Task: estimate the ML-DFT-r2SCAN result for orthorhombic Sr₂Mg₅Al₅ (No. 47).
Answer: plasma energy ħω_p 4.81 eV

Task: estimate the ML-DFT-r2SCAN result for orthorhombic TaNi₂Rh (No. 38).
Answer: shear modulus of elasticity 108 GPa

Task: estimate the ML-DFT-r2SCAN result for the (010) surface of U4In2CoNi3 (Amm2).
Answer: E_vac − EF 3.56 eV

Task: estimate the ML-DFT-r2SCAN result for YPdPtZn (R3m).
Answer: plasma energy ħω_p 4.97 eV